non-crystalline HfO2–Al2O3–TiO2 (84.9 mol% HfO2, 7.5 mol% Al2O3, 7.5 mol% TiO2); ML-r2SCAN with HSE06's shift (remark: a learned potential made the glass; this method failed a lab check); predicted optical gap E_opt from Tauc extrapolation: 4.5 eV
non-crystalline Ge25As53S22 (at.%); ML-r2SCAN with HSE06's shift (remark: a learned potential made the glass; this method failed a lab check); predicted optical gap E_opt from Tauc extrapolation: 0.9 eV
non-crystalline Ga4Ge20Te76 (at.%); ML-r2SCAN with HSE06's shift (remark: a learned potential made the glass; this method failed a lab check); predicted optical gap E_opt from Tauc extrapolation: 0.6 eV
amorphous Ge54Hf46 oxynitride with 31% N; ML-r2SCAN with HSE06's shift (remark: a learned potential made the glass; this method failed a lab check); predicted optical gap E_opt from Tauc extrapolation: 3.7 eV
non-crystalline Si28Te6Se66 (at.%); ML-r2SCAN with HSE06's shift (remark: a learned potential made the glass; this method failed a lab check); predicted optical gap E_opt from Tauc extrapolation: 2.0 eV
non-crystalline Al2O3–SrO–P2O5 (36.6 mol% Al2O3, 47.3 mol% SrO, 16 mol% P2O5); ML-r2SCAN with HSE06's shift (remark: a learned potential made the glass; this method failed a lab check); predicted optical gap E_opt from Tauc extrapolation: 6.0 eV
non-crystalline Al0.61Hf0.26Y0.13O0.94N0.46; ML-r2SCAN with HSE06's shift (remark: a learned potential made the glass; this method failed a lab check); predicted optical gap E_opt from Tauc extrapolation: 4.2 eV
non-crystalline P0.61Sr0.39O1.69N0.15; ML-r2SCAN with HSE06's shift (remark: a learned potential made the glass; this method failed a lab check); predicted optical gap E_opt from Tauc extrapolation: 6.4 eV